Mo2ReO6 (P42/mnm) was studied in ML-HSE06, where its estimated energy gap equals 0.5 eV.

TbTaO4 (C2/c) was studied in ML-HSE06 (remark: 4f levels left out), where its estimated energy gap equals 5.8 eV.

Cu2Zr3S6 (P212121) was studied in ML-HSE06, where its estimated energy gap equals 0.2 eV.

Fr2Ba3Mo3Re2O20 (I-4) was studied in ML-HSE06, where its estimated energy gap equals 4.6 eV.

Within ML-HSE06+D3, Ti2Tl2CdGe4Te9 (P4mm) is found to have an estimated energy gap of 0.5 eV.

Within ML-HSE06, Ni3Se4O15 (Cmcm) is found to have an estimated energy gap of 4.4 eV.

Within ML-HSE06, Al2Ge3Sb4Ir6 (P-4m2) is found to have an estimated energy gap of 0.0 eV.

Within ML-HSE06, Sr3Y3Co2B3S14 (P-1) is found to have an estimated energy gap of 2.5 eV.

Within ML-HSE06, Mn2CrI4Br2 (I-4) is found to have an estimated energy gap of 2.4 eV.

Within ML-DD-r²SCANH with spin-orbit coupling, Cu2Ag5AsS5 (P21) is found to have an estimated energy gap of 1.2 eV.

Y6Mn3Co2NiO18 (P1) was studied in ML-HSE06, where its estimated energy gap equals 2.2 eV.

Ge36H34Cl4O4 (P-1) was studied in ML-HSE06, where its estimated energy gap equals 1.6 eV.

La2MgCoTe (P4/mmm) was studied in ML-HSE06, where its estimated energy gap equals 0.0 eV.

Within ML-HSE06, Sr7Tc9O27 (P-31m) is found to have an estimated energy gap of 0.2 eV.

Mg3Ti9O20 (Cm) was studied in ML-HSE06, where its estimated energy gap equals 1.0 eV.

Within ML-HSE06, Ba2Fe3O6 (I-43m) is found to have an estimated energy gap of 2.5 eV.

SrAc2PtO5 (P4/mbm) was studied in ML-HSE06, where its estimated energy gap equals 3.7 eV.

Within ML-HSE06, K4Hf5O12 (C2) is found to have an estimated energy gap of 5.4 eV.

Within ML-HSE06, LiSbTe2 (P-3m1) is found to have an estimated energy gap of 1.0 eV.

Within ML-HSE06, TlCeCdS3 (Cmcm) is found to have an estimated energy gap of 2.8 eV.

Within ML-HSEsol, LiGaSn2S6 (Cc) is found to have an estimated energy gap of 3.0 eV.

BeY2GeO6 (R3) was studied in ML-HSE06, where its estimated energy gap equals 6.1 eV.

Within ML-DD-r²SCANH with spin-orbit coupling, Si9B4AuC4N19 (P-1) is found to have an estimated energy gap of 4.6 eV.

CaYCuSe3 (Cmcm) was studied in ML-HSE06, where its estimated energy gap equals 1.9 eV.